ML-r²SCAN predicts that monoclinic Mg3 O5 Zr1 in P2_1/c has a phonon free energy F_ph(1000 K) of -187 meV/atom. ML-r²SCAN+rVV10 predicts that tetragonal As4 Ba4 Zr1 in P4_2/nmc has a phonon free energy F_ph(1000 K) of -515 meV/atom. ML-r²SCAN+U gives rhombohedral Nb3 O6 Zr1 in R-3 a phonon free energy F_ph(1000 K) of -200 meV/atom. ML-r²SCAN predicts that trigonal Ag3 Al2 Hf2 Rb1 S9 in P-31m has a phonon free energy F_ph(1000 K) of -395 meV/atom. ML-r²SCAN+U gives ZnInAlO4 in P-43m a phonon free energy F_ph(1000 K) of -194 meV/atom. ML-r²SCAN+U predicts that AlVFe2Cu2Ag2O10 in P-1 has a phonon free energy F_ph(1000 K) of -241 meV/atom. ML-r²SCAN gives rhombohedral As6 Ca1 O24 Ti4 in R-3 a phonon free energy F_ph(1000 K) of -194 meV/atom. ML-r²SCAN predicts that LiBiO2 in C2/c has a phonon free energy F_ph(1000 K) of -307 meV/atom.